Source of all values: a machine-learned model estimating the named method's output, not calculations or measurements. Some random noise has been added.

Our ML-HSE06 estimate of the neutral-pair binding energy (positive when the pair is more stable than its separate neutral parts) for the Ti interstitial directly beside one Ta atom in an interstitial position in hexagonal La2O3 is 0.3 eV.
Based on ML-HSE06, the association energy (energy released on pairing, with all species neutral) for Sc at an interstitial site immediately neighbouring interstitial Al in β-Si3N4 is estimated at 1.1 eV.
ML-HSE06 | monolayer MoS2 with substitutional As on the S site sitting right next to a single Nb adatom | pairing energy (isolated neutral defects minus neutral pair, positive if bound) | about 1.0 eV
What does ML-HSE06 give for the pair binding strength (energy by which the neutral pair lies below its separate neutral constituents) of a defect pair in anatase TiO2 with B occupying one Ti site next to one Mg atom in place of a host Ti atom? 0.15 eV.
Based on ML-HSE06, the association energy (energy released on pairing, with all species neutral) for interstitial Ti and interstitial Cu side by side in SnO (P4/nmm) is estimated at 0.03 eV.
Modelling a single Sc interstitial as a nearest neighbour of the H-on-O substitution in CeO2 with ML-HSE06, one finds that the pair binding strength (energy by which the neutral pair lies below its separate neutral constituents) is 2.1 eV.
The table lists the ML-HSE06 defect-pair binding energy (all species neutral, positive for attraction) for one Ta atom in place of a host Ti atom and the Nb_i defect on neighbouring sites in rutile TiO2 as -0.34 eV.
The pairwise binding energy for bulk hexagonal BN containing an extra Mn atom between lattice sites and a single Ru interstitial as nearest neighbours (remark: all defects neutral), according to ML-HSE06, is 1.7 eV.
For the nearest-neighbour configuration of one Sr atom in place of a host B atom and the Au interstitial in bulk hexagonal BN, ML-HSE06 gives the binding energy (separated minus paired, all defects neutral) as 3.02 eV.
For the first-neighbour pair formed by Fe at an interstitial site and O at an interstitial site in HfZrO4 (Pc) (remark: all defects neutral), the defect-defect binding energy at the ML-HSE06 level of theory is about 4.0 eV.
Within ML-HSE06, the binding energy for vanadium at an interstitial site in the first coordination shell of the Cu interstitial in zinc-blende InP (remark: all defects neutral) comes to about 0.6 eV.
With exchange and correlation described by ML-HSE06, the binding energy (cost of moving the two defects far apart, all species neutral) for one C atom in place of a host Sc atom next to the Mg-on-Sc substitution in Sc2O3 (Ia-3) is about 4.4 eV.
Going by ML-HSE06, the defect-pair binding energy (all species neutral, positive for attraction) for one Nb atom in an interstitial position and a single N atom replacing O side by side in cuprite Cu2O should be 2.0 eV.
